Estimates, from a fitted model

ML-estimated band gap [electron-volts]:
H₆NO₄V: 3.7
TlTmTe₂: 1.0
Ag₂Ga₂SiSe₆: 2.3
EuAs₂IO₉: 3.2
Li₂MgSi₀.₉₉Ge₀.₀₁O₄: 7.3
Ni₀.₈₄Cd₀.₁₆O: 3.2
Pt₀.₇Ru₀.₃S₁.₉₅: 0.67
Dy₃Ga₀.₉₉In₀.₀₁S₆: 2.8
CdSn0.1Ge0.9P2: 1.7
Hf₀.₃₁Ti₀.₆₉Se₂: 0.15
Ca₀.₁Ba₁.₉Zn₀.₂B₂S₅.₂: 3.4
Sr₂Nd₂Ti₂C₂O₁₃: 3.6
Tl₂ZrF₂(SeS₃)₂ (Cmce): 1.7
NaHoSe₂: 3.1
Ba₂ScTa₀.₈Nb₀.₂O₆: 4.1
ZnS₀.₆₉Te₀.₃₁: 2.8
Cd₀.₅In₁.₈Ga₀.₄₅Ag₀.₂₅Te₄: 0.9
TiCo₀.₆₈Ni₀.₃₂O₃: 2.2
CoZnSO: 1.9
CdBiTe₂Br: 1.0
Tc2BiTeCl9: 1.4
Ru₀.₉₈Ir₀.₀₂Se₂: 0.8
Rb₂GeO₂: 3.2
SrC₀.₉₅Ti₀.₀₅O₃: 5.1